Approximate values from a learned model for real and hypothetical materials (not first-principles results):

According to ML-r2SCAN+rVV10, amorphous Si0.82Y0.18O0.76N0.76 (remark: a learned potential made the glass) has a density of 3.3 g/cm³.
At the ML-r²SCAN level, ordered NiGe0.75Si0.25 [P-6m2] shows a plasma frequency of 5.7 eV.
According to ML-r²SCAN, amorphous W52P26Ti16Ta6 (remark: a learned potential made the glass) has a density of 13.2 g/cm³.
According to ML-r²SCAN, the a-Al2O3–WHf interface (remark: a learned potential made the glass) has a unrelaxed work of separation of 3.5 J/m².